ML-r2SCAN+rVV10 predicts that a TiO2(100) [P4_2/mnm]/Gd2O3(110) stack (remark: this method failed a lab check) has a work of interfacial separation of 1.21 J/m².

ML-r2SCAN predicts that a film of TiTe on SiGe(110) has an interfacial energy of 0.61 J/m².

ML-r2SCAN predicts that TcCa15O16 (Im-3m) has a predicted energy band gap of 1.42 eV.

ML-r2SCAN gives the a-Al2O3/crystalline MoTi interface, with 4.5 interfacial O atoms per nm² (remark: a learned potential made the glass; this method failed a lab check) a gate electrode EWF of 4.09 eV.